Machine-learning estimates, not calculations

| Compound | Symmetry | System | Functional | Remark | Result |
|---|---|---|---|---|---|
| 4H-SiC | P63mc | Ga on Si's site next to K on Si's site | estimated HSE06 | shallow levels aren't counted | transition level above valence band (-2/-3) 2.18 eV |
| monoclinic hafnium dioxide | No. 14 | complex formed by a N interstitial defect and a Be interstitial defect | surrogate HSE06 | shallow levels aren't counted | transition level above valence band (+5/+4) 0.73 eV |